Surrogate-model predictions

We ran estimated HSE06 on the 1NN complex of the Fe interstitial with an extra O atom between lattice sites in HfO2 [Pca21] and found that its defect-pair binding energy for Fe_i(+2) + O_i(0) → Fe_i–O_i(+2) is 0.65 eV.
When the 1NN complex of interstitial Na with a single Ni interstitial in wurtzite AlN [P63mc] is calculated with estimated HSE06, the binding energy at E_F = the conduction band's bottom is 0.99 eV.
When Ta on In's site next to Zr on Ga's site in crystalline InGaZnO4, with Ga and Zn ordered in rows is calculated with ML-predicted HSE06, the neutral-state association energy is -0.33 eV.
We ran surrogate HSE06 on Nb on Be's site next to interstitial Fe in wurtzite BeO [P63mc] and found that its energy gain upon Nb_Be(0) + Fe_i(0) → Nb_Be–Fe_i(0) is 1.62 eV.
When one Ta atom in place of a host W atom adjacent to substitutional Mo on the W site in 2H-WSe2 [P63/mmc] is calculated with ML-estimated HSE06, the pair binding energy (Mo_W(0) + Ta_W(-1) → Mo_W–Ta_W(-1)) is -0.16 eV.
When the C_N-Ni_B pair in c-BN is calculated with estimated HSE06, the complex binding energy with E_F at the valence band's top is 1.28 eV.
When As on B's site next to F on As's site in zinc-blende BAs is calculated with surrogate HSE06, the binding energy when E_F lies at mid-gap is 3.03 eV.
We ran ML-HSE06 on Cr at an interstitial site directly beside Ge occupying one Sr site in tetragonal SrTiO3 and found that its binding energy for Ge_Sr(+2) + Cr_i(+3) + h⁺ → Ge_Sr–Cr_i(+6) is 0.39 eV.
When the Ba_Ga-Zn_Ga complex in β-Ga2O3 is calculated with ML-HSE06, the binding energy (positive if they attract) (Ba_Ga(0) + Zn_Ga(0) → Ba_Ga–Zn_Ga(0)) is 0.82 eV.
When Ta at a site normally held by Cd next to the Ge-on-Cd substitution in zinc-blende CdTe is calculated with ML-predicted HSE06, the binding energy of the complex formed via Ge_Cd(+2) + Ta_Cd(+1) → Ge_Cd–Ta_Cd(+3) is -0.43 eV.
We ran ML-predicted HSE06 on the C_Si-Co_i complex in diamond cubic Si [Fd-3m] and found that its binding energy for C_Si(0) + Co_i(0) → C_Si–Co_i(0) is 0.08 eV.
When the Ca_Zr-Li_Zr pair in Hf0.5Zr0.5O2 in hafnia's polar orthorhombic form, with Hf and Zr in alternate (001) planes is calculated with ML-HSE06, the complex binding energy with E_F at the conduction band's bottom is -0.73 eV.
When antimony replacing a calcium atom next to a F_i interstitial in CaF2 [Fm-3m] is calculated with estimated HSE06, the binding energy of the pair in charge state -2 is -0.13 eV.
When As in place of one C atom paired with an extra, interstitial C atom in 4H-SiC is calculated with ML-HSE06, the binding energy (Fermi level at the valence band's top) is -0.77 eV.
When Re on the Zr sublattice immediately neighbouring Fe substituting for Zr in monoclinic ZrO2 is calculated with ML-predicted HSE06, the binding energy in the neutral charge state is 2.87 eV.
We ran ML-HSE06 on one Br atom in place of a host O atom in the first coordination shell of the Mg-on-Al substitution in θ-Al2O3 and found that its fixed-charge binding energy for Br_O(+1) + Mg_Al(-1) → Br_O–Mg_Al(0) is 0.89 eV.
When a V_N vacancy beside Cl in place of one O atom in orthorhombic Si2N2O is calculated with ML-predicted HSE06, the binding energy (positive if they attract) (Cl_O(-1) + v_N(-1) → Cl_O–v_N(-2)) is 0.52 eV.
When Sn at a site normally held by Mo next to Lu on the Mo sublattice in bulk 2H-MoS2 is calculated with surrogate HSE06, the binding energy (Fermi level at the conduction band's bottom) is -0.73 eV.
When an In_Ge substitution paired with a Mn_i interstitial in diamond-cubic Ge is calculated with ML-HSE06, the binding energy evaluated at mid-gap is 0.72 eV.
When a nearest-neighbor pair of an extra, interstitial Li atom and a vacancy on the Sb site in zinc-blende GaSb is calculated with estimated HSE06, the stabilization energy of the pair in v_Sb(+1) + Li_i(+1) → v_Sb–Li_i(+2) is 0.38 eV.
When one Hf atom in place of a host Ga atom directly beside the Sc_Ga substitutional defect in zinc-blende GaP is calculated with surrogate HSE06, the binding energy in the neutral charge state is 0.06 eV.
We ran ML-estimated HSE06 on Ba on Ga's site next to Ge on Ga's site in wurtzite GaN [P63mc] and found that its fixed-charge binding energy for Ba_Ga(-1) + Ge_Ga(+1) → Ba_Ga–Ge_Ga(0) is 0.59 eV.
We ran ML-predicted HSE06 on a complex of an extra, interstitial hydrogen atom and a Li_i interstitial in rutile SnO2 and found that its binding energy (positive if they attract) (H_i(+1) + Li_i(+1) → H_i–Li_i(+2)) is -0.24 eV.
We ran ML-predicted HSE06 on the Hf_Ge-Mg_Si complex in zinc-blende SiGe [F-43m] (an ordered alloy) and found that its binding energy when E_F lies at mid-gap is 0.1 eV.